Values estimated by a neural network for real and hypothetical materials.

Within ML-r2SCAN+rVV10, K2SnTe2 (space group Cmc2_1, No. 36) is found to have a formation enthalpy of -0.89 eV atom⁻¹. Within ML-r2SCAN+rVV10, an AuAl2(111) contact to single-layer HfSe2 is found to have an energy per unit area to separate the interface into unrelaxed slabs of 0.69 J m-2. bilayer Te3IrSe8 was studied in ML-r2SCAN+rVV10 (remark: this method failed a lab check), where its energy per unit area required to separate the layers equals 0.377 J m-2. Mg3Te2S2 (space group Pc, No. 7) was studied in ML-r2SCAN+rVV10, where its formation enthalpy equals -1.15 eV atom⁻¹.